Estimated by a model fitted to DFT

Calculations on P2/c ScTaO4(010) on P63mc ZnO(10-10) with surrogate r2SCAN+rVV10 yield a W$_{sep}$ of 1.9 J/m^2.
Calculations on an orthorhombic PdGe(011)/cubic TmAu(100) junction with surrogate r2SCAN+rVV10 yield a W$_{sep}$ of 3.1 J/m^2.
With surrogate r2SCAN+rVV10, we obtain for the interface between Rh(001) and YB-terminated YB$_{2}$(11$\bar{2}$1) (remark: this method has passed no lab check, and failed one on pairs that react) a W$_{sep}$ of 4.9 J/m^2.
Calculations on a hexagonal LaCu$_{2}$(0001)/rhombohedral YOF(0001) junction with surrogate r2SCAN+rVV10 (remark: this method failed a lab check: work of separation) yield a W$_{sep}$ of 0.7 J/m^2.
Calculations on a cubic PtSn$_{2}$(110)/tetragonal WB(112) junction with surrogate r2SCAN+rVV10 yield a W$_{sep}$ of 2 J/m^2.
With surrogate r2SCAN+rVV10, we obtain for an orthorhombic YAlO$_{3}$(100)/pyrochlore Ca$_{2}$Nb$_{2}$O$_{7}$(110) junction a W$_{sep}$ of 1.2 J/m^2.
With surrogate r2SCAN+rVV10, we obtain for a CsCl-type PrHg(100)/hexagonal MoN(10$\bar{1}$0) junction a W$_{sep}$ of 3.2 J/m^2.
Calculations on a hexagonal SrAg$_{5}$(0001)/hexagonal MoN(11$\bar{2}$0) junction with surrogate r2SCAN+rVV10 yield a W$_{sep}$ of 2.5 J/m^2.